Machine-learning estimates, not calculations

| Formula | Space group | System | Theory | Remark | Result |
|---|---|---|---|---|---|
| 4H-carborundum | - | Cl–O defect pair (Cl_C–O_Si) | ML-hybrid DFT (HSE06) | - | Eb (isolated defects minus complex) for (Cl_C–O_Si)^× formed from Cl_C^× + O_Si^× 4.38 eV |
| elemental silicon | - | defect pair of a substitutional Sn impurity and a substitutional vanadium impurity | ML-predicted hybrid DFT (HSE06) | - | Eb (isolated defects minus complex) for (Sn_Si–vanadium_Si)^× formed from Sn_Si^× + vanadium_Si^× 0.2 eV |
| tetragonal hafnium orthosilicate | I4_1/amd, #141 | Be–Ti defect pair (Be_Hf–Ti_Si) | ML-estimated hybrid DFT (HSE06) | shallow levels aren't counted | charge-state transition level (2−/3−) under the CBM 1.62 eV |
| monoclinic hafnium dioxide | P2_1/c, #14 | C–Cu defect pair (C_i–Cu_i) | ML-estimated hybrid DFT (HSE06) | shallow levels aren't counted | charge-state transition level (−/2−) referenced to the VBM 5.08 eV |